Within ML-r2SCAN+rVV10, Se44Te38Ge18 glass (remark: a learned potential made the glass) is found to have a ΔE_form of 0.0 eV/atom.